Provenance: each value below was estimated by a machine-learned model emulating the named method, and none was calculated or measured. Some random noise has been added.

For the Ca5Ge3 (relaxed from COD 1525750)/Si (100) interface with one In atom in place of a host Si atom (remark: an idealized interface), the minimum segregation energy (interface minus semiconductor interior, at the most favourable site) expected from ML-estimated DFT (r2SCAN) is about -1.5 eV.
Applied to CoSi (FeSi type) on Ge (111) with substitutional In at the interface (remark: an idealized interface), ML-estimated DFT (r2SCAN) gives the dopant segregation energy (best interface site relative to the semiconductor interior, negative if the interface is preferred) as -1.52 eV.
Our ML-estimated hybrid DFT (HSE06) estimate of the pairing energy (neutral pair from neutral constituents, > 0 is attractive) for Zn on Si's site next to interstitial Zr in zinc-blende SiGe (F-43m, an ordered alloy) is about 2.1 eV.
Next is Cu (001)/MoSi2 (001) with 9.8e14 C atoms per square centimetre between film and substrate (remark: this method has passed no lab check, and failed one on pairs that react), where ML-estimated r2SCAN+rVV10 puts the work of separation after relaxation at 1.9 J/m2.
ML-estimated hybrid DFT (HSE06) predicts the association energy (neutral pair from neutral constituents, energy released on pairing) for Ti-site Ag complexed with a Sc interstitial defect (Ag_Ti–Sc_i) in rutile titanium(IV) oxide (P42/mnm) to be 5.0 eV.
